* lithium aluminum vanadium sulfide Li2AlV3S8 (C2/m, no. 12): ML-r2SCAN imaginary dielectric function ε2 (interband only) at 3 eV 4.59
* Mo2Ir3B5 (Imm2), neutral Mo vacancy, Mo-rich: ML-r2SCAN change in net magnetic moment 0.00 μB
* copper magnesium cadmium sulfide CuMg7Cd8S16 (R3m, no. 160): ML-r2SCANh total magnetic moment per atom 0.002 μB per atom
* ordered In0.4Al0.6As (Cmc21, no. 36), at 300 K: ML-r2SCAN+rVV10 cutoff frequency for 90% of the phonon heat transport 96 cm^-1